Learned estimates of DFT results for known or invented materials:

We ran ML-r2SCAN+rVV10 on a film of HfSi₂(010) on CuAl(112̄) (remark: this method failed a lab check) and found that its work of separation is 3.02 J m⁻².